| Crystal | Symmetry | Functional | SOC-induced conduction-band spin splitting [meV] |
|---|---|---|---|
| LuSr3P3 | Cmce | ML-r²SCAN+SOC | 0.0 |
| H10O8S | P-421c | ML-r²SCAN+SOC | 0.0 |
| PdHg2Tl2Br8 | C2/m | ML-r²SCAN+SOC | 0.0 |
| Na2SbCo3O8 | P21/c | ML-r²SCAN+SOC | 0.0 |
| Ti8CdBa7O24 | I4mm | ML-r²SCAN+SOC | 0.0 |
| NH7BeP2O8 | P21/c | ML-r²SCAN+SOC | 0.0 |
| CaAs2O4 | P21/c | ML-r²SCAN+SOC | 0.0 |
| Mo2Fe2PmLaO12 | Cmcm | ML-r²SCAN+SOC | 0.0 |
| C13F9ClN2 | P-1 | ML-r²SCAN+SOC | 0.0 |
| OsSrO5 | Imm2 | ML-r²SCAN+SOC | 25.6 |
| BaGeN2 | C2/c | ML-r²SCAN+SOC | 0.0 |
| In2SrGeO6 | P-1 | ML-r²SCAN+SOC | 0.0 |
| Na3Y2ScS6 | C2/m | ML-r²SCAN+SOC | 0.0 |
| Si5Bi2B12C2 | P212121 | ML-r²SCAN+SOC | 0.2 |
| ordered Hf0.3125Ti0.6875O2 | I-4m2 | ML-r²SCAN+SOC | 0.0 |
| MoScBaKO6 | P63mc | ML-r²SCAN+SOC | 0.0 |